Surrogate-model predictions

estimated HSE06 gives the Sc_Hf–Ta_Hf complex in monoclinic hafnium(IV) oxide (#14) an association energy (energy released on pairing) for (Sc_Hf-Ta_Hf)¹⁻ formed from Sc_Hf¹⁻ + Ta_Hf⁰ of 0.06 eV.